A fitted model's guesses (not first-principles results)

ML-DFT-r2SCAN run on Ag4HgGe2S7 (Cc, No. 9) finished: electronic permittivity by r2SCAN = 7.22
ML-DFT-r2SCAN run on Li6GeO4Br2 (F-43m, No. 216) finished: electronic permittivity by r2SCAN = 2.84
ML-DFT-HSE06 run on LuAgMg2S4 (P42/m, No. 84) finished: electronic permittivity = 4.99
ML-r2SCANh run on AlVO4 (C2/m) finished: electronic permittivity = 4.45
ML-DFT-HSE06 run on In6MnO12 (P-1) finished: electronic permittivity = 5.48
ML-DFT-r2SCAN run on KNaGdTaO5 (P4/nmm, No. 129) finished: electronic permittivity by r2SCAN = 3.31
ML-DFT-r2SCAN run on Ca5Ga6O14 (Cmc21, No. 36) finished: electronic permittivity by r2SCAN = 3.24
ML-r2SCAN and r2SCAN+rVV10 run on RbSmTe2 (P4, No. 75) finished: electronic permittivity = 5.99
ML-DFT-HSE06 run on BeGaSiN3 (R3m) finished: electronic permittivity = 4.54
ML-DFT-HSE06 run on KAcSiSe4 (P21/m, No. 11) finished: electronic permittivity = 4.81
ML-DFT-r2SCAN run on CaZn2BeO4 (I-42m, No. 121) finished: electronic permittivity by r2SCAN = 3.72
ML-DFT-HSE06 run on Ca3Ga2N4 (Pnna) finished: electronic permittivity = 5.28